Values estimated by a neural network for known or invented materials (not first-principles results)

We ran ML-r2SCAN with HSE06 band edges on a PtIn2 contact on 6H-SiC(000-1) (remark: this method failed a lab check) and found that its barrier height Φ_Bn is 1.19 eV.
When a ScAg contact on In2AsP(001) is calculated with ML-r2SCAN with HSE06 band edges (remark: this method failed a lab check), the barrier height Φ_Bn is -0.28 eV.
We ran ML-r2SCAN with HSE06 band edges on a RhPb2 contact on InAs(001) (remark: this method failed a lab check) and found that its barrier height Φ_Bn is -0.35 eV.
When PdH on O-terminated diamond(111) is calculated with ML-r2SCAN with HSE06 band edges (remark: this method failed a lab check), the barrier height Φ_Bn is 3.97 eV.
When a NbSi2 contact on InAs(001) is calculated with ML-r2SCAN with HSE06 band edges (remark: this method failed a lab check), the barrier height Φ_Bn is -0.39 eV.
When an IrTe2 contact on 6H-SiC(0001) is calculated with ML-r2SCAN with HSE06 band edges (remark: this method failed a lab check), the barrier height Φ_Bn is 1.00 eV.
We ran ML-r2SCAN with HSE06 band edges on YIn3 on Si(001), with segregated O (remark: this method failed a lab check) and found that its barrier height Φ_Bn is 0.17 eV.
When a Mo3Os contact on ZnO(0001) is calculated with ML-r2SCAN with HSE06 band edges (remark: this method failed a lab check), the barrier height Φ_Bn is -0.35 eV.